Q: What does ML-r²SCAN with HSE06 band edges give for Ta3B4 on Ge(001) (remark: this method failed a lab check)?
A: The ΦBn is 0.63 eV.

Q: What does ML-r²SCAN with HSE06 band edges give for the O-terminated diamond(111)/ZrC interface (remark: this method failed a lab check)?
A: The ΦBn is 3.72 eV.

Q: What does ML-r²SCAN with HSE06 band edges give for the 3C-SiC(110)/Ti2Pd3 interface (remark: this method failed a lab check)?
A: The ΦBn is 0.49 eV.

Task: estimate the ML-r²SCAN with HSE06 band edges result for PdGa5 on Si(110), with segregated Sr (remark: this method failed a lab check).
Answer: ΦBn 0.62 eV

Q: What does ML-r²SCAN with HSE06 band edges give for BaSi on H-terminated diamond(110) (remark: this method failed a lab check)?
A: The ΦBn is 3.38 eV.

Q: What does ML-r²SCAN with HSE06 band edges give for the ZnO(000-1)/Li interface (remark: this method failed a lab check)?
A: The ΦBn is -0.33 eV.

Q: What does ML-r²SCAN with HSE06 band edges give for the BeTe(001)/TaB interface (remark: this method failed a lab check)?
A: The ΦBn is 1.98 eV.

Task: estimate the ML-r²SCAN with HSE06 band edges result for the AlN(10-10)/SrGe interface (remark: this method failed a lab check).
Answer: ΦBn 2.22 eV

Q: What does ML-r²SCAN with HSE06 band edges give for the CdZnTe2(001)/Ca5Ag3 interface (remark: this method failed a lab check)?
A: The ΦBn is -0.04 eV.

Q: What does ML-r²SCAN with HSE06 band edges give for the AlGaN2(10-10)/Ir interface (remark: this method failed a lab check)?
A: The ΦBn is 2.30 eV.

Q: What does ML-r²SCAN with HSE06 band edges give for the β-Ga2O3(100)/PdGe interface (remark: this method failed a lab check)?
A: The ΦBn is 0.65 eV.

Q: What does ML-r²SCAN with HSE06 band edges give for the InP(001)/Mo2S3 interface (remark: this method failed a lab check)?
A: The ΦBn is 0.41 eV.